Machine-learning estimates, not calculations

V2AlC(10-10) with an YGe(010) overlayer | surrogate r2SCAN+rVV10 | work of separation: 1.87 J/m²
Ni3Si(111) with a Mo3B2(110) overlayer | surrogate r2SCAN+rVV10 | work of separation: 5.28 J/m²
SrO(100) with a BiOBr(001) overlayer | surrogate r2SCAN+rVV10 | work of separation: 0.35 J/m²
HgF2(110) with a LaCd(110) overlayer | surrogate r2SCAN+rVV10 (remark: this method failed a lab check: work of separation) | work of separation: 6.1 J/m²
Nb5Si3(110) with a Ni3Si(100) overlayer | surrogate r2SCAN+rVV10 | work of separation: 5.23 J/m²
Y3TaO7(100) with an YIr2(110) overlayer | surrogate r2SCAN+rVV10 (remark: this method failed a lab check: work of separation) | work of separation: 2.38 J/m²
In2Ge2O7(110) with an YB2(10-11) overlayer | surrogate r2SCAN+rVV10 (remark: this method failed a lab check: work of separation) | work of separation: 2.74 J/m²
P-6m2 LiPd(10-11) on P42/mmc PtS(110) | surrogate r2SCAN+rVV10 (remark: this method failed a lab check: work of separation) | work of separation: 2.32 J/m²
MgPd(110) with an Ir2Si(001) overlayer | surrogate r2SCAN+rVV10 | work of separation: 3.11 J/m²
ScGe(010) with a CoGa3(001) overlayer | surrogate r2SCAN+rVV10 | work of separation: 2.31 J/m²
Pm-3m SrHg(110) on R-3m RbSmO2(10-14) | surrogate r2SCAN+rVV10 (remark: this method failed a lab check: work of separation) | work of separation: 0.66 J/m²
trigonal Si3N4(10-10) with a SrTa2O6(100) overlayer | surrogate r2SCAN+rVV10 | work of separation: 2.49 J/m²
rhombohedral GeTe(11-20) with a Ta(110) overlayer | surrogate r2SCAN+rVV10 (remark: this method failed a lab check: work of separation) | work of separation: 2.66 J/m²
ErAs(100) with a Hf2Si(001) overlayer | surrogate r2SCAN+rVV10 | work of separation: 2.56 J/m²
Pm-3m MgAg(110) on P63/mmc Re(10-10) | surrogate r2SCAN+rVV10 | work of separation: 3.2 J/m²
SrCuAs(10-10) with a CuInTe2(110) overlayer | surrogate r2SCAN+rVV10 | work of separation: 0.76 J/m²
cubic LaAlO3(100) with a TiAl3(001) overlayer | surrogate r2SCAN+rVV10 (remark: this method failed a lab check: work of separation) | work of separation: 2.19 J/m²
RbTmS2(0001) with a BaO2H2(001) overlayer | surrogate r2SCAN+rVV10 | work of separation: 0.66 J/m²
ThRh3(111) with a Mn5Ge3(10-10) overlayer | surrogate r2SCAN+rVV10 | work of separation: 3.28 J/m²
Cmcm SrSn(010) on Immm K2PtS2(001) | surrogate r2SCAN+rVV10 (remark: this method failed a lab check: work of separation) | work of separation: 0.41 J/m²
Rh(110) with a Tc(0001) overlayer | surrogate r2SCAN+rVV10 | work of separation: 4.88 J/m²
TaRu(101) with a Zr3AlN(001) overlayer | surrogate r2SCAN+rVV10 | work of separation: 3.74 J/m²
Re(0001) with a Ta6S(100) overlayer | surrogate r2SCAN+rVV10 | work of separation: 4.44 J/m²
V2AlC(0001) with a PdGe(011) overlayer | surrogate r2SCAN+rVV10 | work of separation: 3.38 J/m²
Ni3Sn4(100) with a SrPd5(11-21) overlayer | surrogate r2SCAN+rVV10 | work of separation: 2.78 J/m²
P-4m2 Ga2AsP(001) [zincblende (100)] on Ibam SiS2(110) | surrogate r2SCAN+rVV10 | work of separation: 0.2 J/m²
CuZn(110)/LaAlO3(10−14) | surrogate r2SCAN+rVV10 (remark: this method failed a lab check: a work of adhesion's change between two substrates) | work of separation: 1.09 J/m²
F-43m CdSe(110) on R-3m RbSmSe2(0001) | surrogate r2SCAN+rVV10 | work of separation: 0.25 J/m²
Ti5Se4(100) with an Ir2P(111) overlayer | surrogate r2SCAN+rVV10 | work of separation: 1.81 J/m²
Na2Te(111) with an Y5Ge3(0001) overlayer | surrogate r2SCAN+rVV10 (remark: this method failed a lab check: work of separation) | work of separation: 0.97 J/m²
P6/mmm YGa2(10-11) on Fm-3m Ag(110) | surrogate r2SCAN+rVV10 | work of separation: 2.13 J/m²
NdS(100) with a Ru(10-10) overlayer | surrogate r2SCAN+rVV10 | work of separation: 2.96 J/m²